These calculated values have been blurred a little, so none is exact.

For diffusion of the Ga_C-V_C complex in diamond-cubic C (Fd3̄m, 2- charge state, unpaired electrons: 1) (remark: r2SCAN's barrier changed by -0.39 eV from the smaller supercell to the larger, so it may not be converged in the cell's size), approximate HSE06 gives the highest saddle-point energy for solute jumps as about 7.96 eV.
The approximate HSE06 highest saddle-point energy for solute jumps for diffusion of the Be_Ga-V_Ga complex in GaAs (4- charge state) (remark: The guest and the vacancy have formal charges of one sign, so they may repel, and be kept together only by the definition) is about 1.74 eV.
Evaluating the highest saddle-point energy for solute jumps for diffusion of the Se_Te-V_Te complex in ZnTe (2+ charge state) with approximate r²SCAN gives 1.43 eV.
Property: highest saddle-point energy for solute jumps; system: diffusion of the Si_Ta-V_Ta complex in bcc Ta (Im3̄m); approximate r²SCAN value: about 0.34 eV.
Approximate r²SCAN highest saddle-point energy for solute jumps for diffusion of the C_O-V_O complex in anatase TiO₂ (I4₁/amd, neutral charge state): about 1.58 eV.
Using approximate HSE06, we find that the highest saddle-point energy for solute jumps for diffusion of the Cl_O-V_O complex in rhombohedral LiTaO₃ (R3c, 3+ charge state) (remark: The guest and the vacancy have formal charges of one sign, so they may repel, and be kept together only by the definition) is 0.94 eV.
Here the highest saddle-point energy for solute jumps for diffusion of the Ga_Al-V_Al complex in AlN (3- charge state) is given by approximate r²SCAN as about 1.97 eV.
